Properties predicted by machine learning for possibly hypothetical materials

With ML-r²SCAN, we obtain for hexagonal Sn5Ir6B2 (#189) a ħω_p of 3.43 eV.
Calculations on tetragonal PbSr3SeS3 (#123) with ML-r²SCAN+rVV10 yield a bulk modulus of 53 GPa.
Calculations on tetragonal Ga5Ag3Ca2 (#115) with ML-r²SCAN+rVV10 yield a shear modulus of elasticity of 22.4 GPa.
With ML-r²SCAN+rVV10, we obtain for non-crystalline GeAsSbTe (atomic ratio Ge:As:Sb:Te = 31:44:8:17) (remark: a learned potential made the glass) a modulus of elasticity of 36.3 GPa.
Calculations on a Ga0.75In0.25As/Al0.375Ga0.625As0.9375Sb0.0625 heterostructure, strained to GaP (001) with ML-HSE06+SOC (remark: this method failed a lab check) yield a ΔE_c (Al0.375Ga0.625As0.9375Sb0.0625 relative to In0.25Ga0.75As) of 0.19 eV.
With ML-r²SCAN, we obtain for orthorhombic Tc2Si (#62) a predicted energy gap of 0.00 eV.
With ML-r²SCAN with HSE06 band edges, we obtain for the Ni self-interstitial in triclinic Ni3Nb2Se8 (#1) (remark: further charges may be stable) a charge-state transition level (0/-) referenced to the VBM of 0.72 eV.
Calculations on a largely disordered Re3W gate electrode on ZrO2 with ML-r²SCAN (remark: a learned potential made the glass) yield an unrelaxed work of separation of 2.93 J/m2.
Calculations on orthorhombic ScRbO2(201) (#33) (from the bulk band edges) with ML-HSE yield a VBM depth below vacuum of 5.30 eV.
With ML-r²SCAN+rVV10, we obtain for non-crystalline Al20.2Si6.7Hf6La4.5O62.5 (remark: a learned potential made the glass) a ΔE_form of -3.34 eV per atom.
With ML-r²SCAN with HSE06 band edges, we obtain for a Zn-on-Co antisite defect in trigonal Co2Zn7Ge7Se16 (#156) (growth conditions giving the lowest defect formation energy) (remark: further charges may be stable) a formation energy for E_F in the middle of the band gap of 0.09 eV.
Calculations on P-3m1 Sb2Te(0001) on Fdd2 Sr3As4(110) with ML-r²SCAN+rVV10 (remark: this method failed a lab check) yield a work of interfacial separation of 0.52 J/m2.